{"formula": "C(0001) [P63/mmc]/BaHCl(001) [P4/nmm] stack", "xc": "ML-r2SCAN+rVV10", "remark": "this method failed a lab check", "interface separation energy [J/m2]": 0.2}
{"formula": "FeB(001) [Pnma]/Sb2Te3(0001) [R-3m] stack", "xc": "ML-r2SCAN+rVV10", "remark": "this method failed a lab check", "interface separation energy [J/m2]": 1.0}